{"formula": "monolayer Sb₂Te₃/Ru (112̄0) interface", "xc": "ML-r²SCAN+rVV10 with HSE06 band edges", "remark": "this method failed a lab check", "electron barrier [eV]": -0.09}
{"formula": "monolayer antimonene/Au (100) interface", "xc": "ML-r²SCAN+rVV10 with HSE06 band edges", "remark": "this method failed a lab check", "electron barrier [eV]": 0.79}
{"formula": "monolayer Bi₂Te₃/TiTe₂ interface", "xc": "ML-r²SCAN+rVV10 with HSE06 band edges", "remark": "this method failed a lab check", "electron barrier [eV]": -0.08}
{"formula": "monolayer GaSe/Hf (101̄0) interface", "xc": "ML-r²SCAN+rVV10 with HSE06 band edges", "remark": "this method failed a lab check", "electron barrier [eV]": 1.77}
{"formula": "monolayer ZrS2 on Ag(100)", "xc": "ML-r²SCAN+rVV10 with HSE06 band edges", "remark": "this method failed a lab check", "electron barrier [eV]": 0.31}
{"formula": "monolayer PdSe2 on Rh(111)", "xc": "ML-r²SCAN+rVV10 with HSE06 band edges", "remark": "this method failed a lab check", "electron barrier [eV]": 1.02}
{"formula": "monolayer WSi₂N₄/Au (110) interface", "xc": "ML-r²SCAN+rVV10 with HSE06 band edges", "remark": "this method failed a lab check", "electron barrier [eV]": 1.26}
{"formula": "monolayer MoSSe (S side down)/As (0001) interface", "xc": "ML-r²SCAN+rVV10 with HSE06 band edges", "remark": "this method failed a lab check", "electron barrier [eV]": 0.17}
{"formula": "monolayer BiOBr/TaSe₂ interface", "xc": "ML-r²SCAN+rVV10 with HSE06 band edges", "remark": "this method failed a lab check", "electron barrier [eV]": 0.73}
{"formula": "monolayer BiOI/Ti (101̄1) interface", "xc": "ML-r²SCAN+rVV10 with HSE06 band edges", "remark": "this method failed a lab check", "electron barrier [eV]": -0.67}
{"formula": "monolayer GaTe/Ti₂CCl₂ interface", "xc": "ML-r²SCAN+rVV10 with HSE06 band edges", "remark": "this method failed a lab check", "electron barrier [eV]": 1.13}
{"formula": "monolayer phosphorene/RuO₂ (110) interface", "xc": "ML-r²SCAN+rVV10 with HSE06 band edges", "remark": "this method failed a lab check", "electron barrier [eV]": 0.35}
{"formula": "monolayer MoTe₂/WSi₂ (110) interface", "xc": "ML-r²SCAN+rVV10 with HSE06 band edges", "remark": "this method failed a lab check", "electron barrier [eV]": 0.55}
{"formula": "monolayer PtSe₂/V (110) interface", "xc": "ML-r²SCAN+rVV10 with HSE06 band edges", "remark": "this method failed a lab check", "electron barrier [eV]": 1.48}
{"formula": "monolayer HfSe₂/Cr (110) interface", "xc": "ML-r²SCAN+rVV10 with HSE06 band edges", "remark": "this method failed a lab check", "electron barrier [eV]": 0.30}
{"formula": "monolayer MoSSe (Se side down)/Ir (111) interface", "xc": "ML-r²SCAN+rVV10 with HSE06 band edges", "remark": "this method failed a lab check", "electron barrier [eV]": 1.02}
{"formula": "monolayer GaS on HfN(100)", "xc": "ML-r²SCAN+rVV10 with HSE06 band edges", "remark": "this method failed a lab check", "electron barrier [eV]": 0.57}
{"formula": "monolayer BiOI on W(111)", "xc": "ML-r²SCAN+rVV10 with HSE06 band edges", "remark": "this method failed a lab check", "electron barrier [eV]": -0.68}
{"formula": "monolayer α-In₂Se₃ (octahedral In down)/NiSi₂ (110) interface", "xc": "ML-r²SCAN+rVV10 with HSE06 band edges", "remark": "this method failed a lab check", "electron barrier [eV]": -0.37}
{"formula": "monolayer PtTe₂/Hf (0001) interface", "xc": "ML-r²SCAN+rVV10 with HSE06 band edges", "remark": "this method failed a lab check", "electron barrier [eV]": 1.01}
{"formula": "monolayer h-BN/Mo (110) interface", "xc": "ML-r²SCAN+rVV10 with HSE06 band edges", "remark": "this method failed a lab check", "electron barrier [eV]": 2.07}
{"formula": "monolayer WSSe (S side down) on TiS2", "xc": "ML-r²SCAN+rVV10 with HSE06 band edges", "remark": "this method failed a lab check", "electron barrier [eV]": 1.69}
{"formula": "monolayer MoSe₂/TaS₂ interface", "xc": "ML-r²SCAN+rVV10 with HSE06 band edges", "remark": "this method failed a lab check", "electron barrier [eV]": 1.77}
{"formula": "monolayer PbI2 on Sn(100)", "xc": "ML-r²SCAN+rVV10 with HSE06 band edges", "remark": "this method failed a lab check", "electron barrier [eV]": -0.06}